ML-r2SCAN predicts that a neutral Cu vacancy in Cu2InAlSeCo3 (space group P1) (Cu-rich) has a formation energy E_f of 0.30 eV.

an ML model of a dielectric-dependent hybrid with spin–orbit coupling predicts that the β-(InxGa1−x)2O3 (x = 0.125)/β-AlxIn1−xGaO3 (x = 0.5) heterojunction, coherently strained to (−201)-oriented β-AlIn0.25Ga0.75O3 (remark: this method failed a lab check) has a valence band discontinuity ΔE_v (positive if higher in β-In0.25Ga1.75O3) of -0.28 eV.

ML-HSE06 with spin–orbit coupling predicts that the AlAs1−xSbx (x = 0.875)/InxGa1−xSb (x = 0.4375) heterojunction, coherently strained to (110)-oriented GaSb (remark: this method failed a lab check) has a conduction band discontinuity ΔE_c (positive if higher in In0.4375Ga0.5625Sb) of -0.48 eV.

ML-r2SCAN predicts that La2Ni3Al (space group P63/mmc) has an unscreened plasma frequency of 3.24 eV.

ML-r2SCAN gives Sc3Y4P4 (scandium yttrium phosphide) (space group Immm) an unscreened plasma frequency of 2.29 eV.

ML-r2SCAN predicts that the PdBa2CsO4F (101) surface (space group I4/mcm) has a VBM depth below vacuum of 3.65 eV.

ML-r²SCAN+rVV10 with HSE06 band edges gives a ZnAl2O4(111) (Fd-3m)/BaGeF6(11-20) (R-3m) stack a valence band discontinuity ΔE_v (positive if higher in ZnAl2O4) of 4.29 eV.

ML-r2SCAN gives a MoPt2Si3 contact to InAlP2(001) an interface energy of 0.78 J m⁻².

ML-HSE06 gives Na2AgCr2O8 (sodium silver chromium oxide) (space group P2221) a high-frequency dielectric constant of 3.68.

ML-r²SCAN with hybrid band edges predicts that the GaAs/a-Er0.7Hf0.3O1.65 interface (remark: a learned potential made the glass; this method failed a lab check; 4f levels left out) has a CBO (Er0.7Hf0.3O1.65 relative to GaAs) of 1.97 eV.

ML-r2SCAN predicts that a-Ba25.9B10.5Si9.1O44.2N10.4 (remark: a learned potential made the glass) has a zero-frequency dielectric constant of 13.0.

ML-r2SCAN gives LaIrGe2 (lanthanum iridium germanide) (space group Cmcm) a room-temperature resistivity of 33.7 micro-ohm cm.